Machine-learning estimates, not calculations

crystal & functional & remark & work per unit area to separate the interface into two free surfaces [J/m²] \\
\hline
cubic RbCl(110) covered by B$_{27}$-TiB(001) & ML-r²SCAN+rVV10 & this method failed a lab check: work of separation & 0.77 \\
hexagonal MoTe$_2$(0001) covered by hexagonal Nb$_2$GaC(0001) & ML-r²SCAN+rVV10 & this method failed a lab check: work of separation & 1.94 \\
cubic RbCaF$_3$(100) covered by cubic HfRu(110) & ML-r²SCAN+rVV10 & this method failed a lab check: work of separation & 1.16 \\
kagome CoSn(0001) covered by monoclinic TaAs$_2$(10-1) & ML-r²SCAN+rVV10 & - & 2.52 \\